Machine-learning estimates, not calculations

Q: What does surrogate r2SCAN+rVV10 give for tetragonal Mo5Ge3(110) on top of trigonal TiTe2(0001)?
A: The W_sep is 1.22 J/m^2.

Task: estimate the surrogate r2SCAN+rVV10 result for Ir(111)/TiAl-terminated Ti3AlC(111) (antiperovskite type) (remark: this method has passed no lab check, and failed one on pairs that react).
Answer: W_sep 5.86 J/m^2

Task: estimate the surrogate r2SCAN+rVV10 result for monoclinic TiO(001) on top of cubic Pd(111).
Answer: W_sep 3.4 J/m^2

Task: estimate the surrogate r2SCAN+rVV10 result for Cd(0001)/LaPO4(001) (monazite type) (remark: this method failed a lab check: a work of adhesion's change between two substrates).
Answer: W_sep 0.43 J/m^2

Q: What does surrogate r2SCAN+rVV10 give for tetragonal ZrAl3(001) on top of tetragonal Cr5B3(112)?
A: The W_sep is 3.95 J/m^2.

Task: estimate the surrogate r2SCAN+rVV10 result for cubic ZrW2(100) on top of cubic Rb2S(110) (remark: this method failed a lab check: work of separation).
Answer: W_sep 1.5 J/m^2

Q: What does surrogate r2SCAN+rVV10 give for cubic LiTl(100) on top of cubic Al(111)?
A: The W_sep is 1.27 J/m^2.

Q: What does surrogate r2SCAN+rVV10 give for Pbcn FeAl3Si2(001) on C2/m CuAl(001)?
A: The W_sep is 3.04 J/m^2.

Task: estimate the surrogate r2SCAN+rVV10 result for orthorhombic SrY2O4(100) on top of rhombohedral KYS2(0001).
Answer: W_sep 0.92 J/m^2

Q: What does surrogate r2SCAN+rVV10 give for TaN(10-10) [P-6m2] on top of tetragonal BaTe2(101) (remark: this method failed a lab check: work of separation)?
A: The W_sep is 0.67 J/m^2.

Q: What does surrogate r2SCAN+rVV10 give for cubic ScSe(100) on top of cubic BeTe(110) (remark: this method failed a lab check: work of separation)?
A: The W_sep is 0.5 J/m^2.

Q: What does surrogate r2SCAN+rVV10 give for cubic BaO(100) on top of tetragonal PbBrF(001)?
A: The W_sep is 0.3 J/m^2.

Task: estimate the surrogate r2SCAN+rVV10 result for cubic LuRh2(110) on top of hexagonal MgB2(10-11).
Answer: W_sep 3.43 J/m^2

Q: What does surrogate r2SCAN+rVV10 give for cubic Cu(111) on top of cubic CaS(100) (remark: this method failed a lab check: work of separation)?
A: The W_sep is 0.89 J/m^2.

Task: estimate the surrogate r2SCAN+rVV10 result for cubic Sc3InN(100) on top of orthorhombic NiSi(001).
Answer: W_sep 2.91 J/m^2

Q: What does surrogate r2SCAN+rVV10 give for hexagonal Ti(0001) on top of cubic YB6(110)?
A: The W_sep is 4.6 J/m^2.

Task: estimate the surrogate r2SCAN+rVV10 result for cubic NiAl(110) on top of rhombohedral NaInSe2(11-20) (remark: this method failed a lab check: work of separation).
Answer: W_sep 1.42 J/m^2

Q: What does surrogate r2SCAN+rVV10 give for tetragonal Sn(101) on top of SiC(100) [F-43m] (remark: this method failed a lab check: work of separation)?
A: The W_sep is 3.31 J/m^2.

Task: estimate the surrogate r2SCAN+rVV10 result for cubic Au(111) on top of tetragonal Ni3P(110).
Answer: W_sep 2.16 J/m^2

Task: estimate the surrogate r2SCAN+rVV10 result for cubic ThRh3(111) on top of trigonal SnSe2(0001) (remark: this method failed a lab check: work of separation).
Answer: W_sep 2.36 J/m^2

Task: estimate the surrogate r2SCAN+rVV10 result for orthorhombic HfSi(210) on top of tetragonal WSi2(001).
Answer: W_sep 2.76 J/m^2

Task: estimate the surrogate r2SCAN+rVV10 result for orthorhombic LaRh(111) on top of cubic Co2FeGa(100).
Answer: W_sep 3.02 J/m^2

Task: estimate the surrogate r2SCAN+rVV10 result for hexagonal Hf(10-10) on top of TiSi2(111) [Fddd].
Answer: W_sep 3.8 J/m^2

Task: estimate the surrogate r2SCAN+rVV10 result for Pnma HfSi(001) on P4/mmm TiAl(101).
Answer: W_sep 2.95 J/m^2